Estimates for ideal, clean interfaces

At the ML-r2SCAN+rVV10 level, YF3(010) covered by SiB3(010) shows an ideal work of separation (W_sep) of 0.56 J m-2.
At the ML-r2SCAN+rVV10 level, the Be(0001)–TaN-terminated ε-TaN-structured TaN(11−21) interface (remark: this method has passed no lab check, and failed one on pairs that react) shows a separation work of 2.87 J m-2.
At the ML-r2SCAN+rVV10 level, Tb2O2Te(102) covered by Ag(110) (remark: this method failed a lab check: work of separation) shows an ideal work of separation (W_sep) of 0.98 J m-2.
According to ML-r2SCAN+rVV10, the Ce(001)–MgF2(100) interface (remark: this method failed a lab check: a work of adhesion's change between two substrates) has a separation work of 0.59 J m-2.
At the ML-r2SCAN+rVV10 level, ZnSiN2(100) covered by LiC(101) shows an ideal work of separation (W_sep) of 1.52 J m-2.
At the ML-r2SCAN+rVV10 level, K2PtCl4(001) covered by IrO2(110) (remark: this method failed a lab check: work of separation) shows an ideal work of separation (W_sep) of 0.4 J m-2.
At the ML-r2SCAN+rVV10 level, Cmcm KCuO2(010) on Pm-3m BaSnO3(100) shows an ideal work of separation (W_sep) of 0.89 J m-2.
At the ML-r2SCAN+rVV10 level, the Ir(111)–Al-terminated AlB2(0001) interface (remark: this method has passed no lab check, and failed one on pairs that react) shows a separation work of 5.09 J m-2.